According to ML-r2SCAN+rVV10, Cu(O2)F [No. 4] has a distance to the next valence band of its spin of 0.055 eV.
At the ML-r2SCAN+U level, KFeAgWF8 [Cm] shows a distance to the next valence band of its spin of 0.271 eV.
According to ML-r2SCAN+rVV10, C34H30Cl2MnO12 [No. 2] has a distance to the next valence band of its spin of 0.282 eV.
At the ML-r2SCAN+rVV10 level, N24H28Mo2 [No. 2] shows a distance to the next valence band of its spin of 0.040 eV.